Surrogate-model predictions

Task: estimate the ML-r²SCAN+rVV10 result for a WB (001)/TaAs (103) junction.
Answer: work of separation W_sep 2.26 J m⁻²

Q: What does ML-r²SCAN+rVV10 give for I-42d SiO2(100) on R-3m RbErO2(0001)?
A: The work of separation W_sep is 0.62 J m⁻².